Estimates, from a fitted model

Columns: ML-estimated thermal conductivity [W/(m K)]; ML-estimated coefficient of thermal expansion [10⁻⁶/K]
Dy9MnNi6Sb3O29 is 2.46 8.8
F1 Na3 O1 is 4.87 26.1
Zr1.12Ir0.98As0.63Sb0.27 is 4.54 7.8
Zn3Sn3B2P8 is 7.3 6.2
Nd1 O1 Sb1 Se2 is 1.47 14.5
Cl1 S4 Zr3 is 8.0 13.4
Ge3 O8 Sr2 is 4.25 8.5
Ca5Si2SeO12 is 1.69 11.8
Al3 La1 Ni1 O7 is 2.98 8.5
Sc0.96Yb0.04BS3 is 4.15 8.5
Cd1 P1 Rb1 is 2.79 22.1
Bi3 Fe1 is 4.86 16.9
Cl2 Cu1 S1 Sb1 is 0.95 16.2
ordered BaTe0.8Se0.2 is 2.98 14.5
monoclinic As5 S1 Sc6 (C2/m, No. 12) is 21.4 11.8
B1 Br2 H2 N1 is 1.50 33.0
Cu2 F6 Hg7 P4 is 1.34 20.4
LiY0.8Lu0.2F4 is 4.51 12.7
Ba2 Cl5 Cs1 is 0.80 35.0
As4Na3S10Yb is 1.08 21.6
monoclinic Ho2 Lu2 O21 Si6 Yb2 (C2/m, No. 12) is 4.51 3.6
Cs1.48Rb0.52Cu3SnF12 is 1.36 18.9
cubic Al2 Eu3 Ga3 O12 (Ia-3d, No. 230) is 5.1 7.0
RhP2.94Si0.06 is 18.4 6.0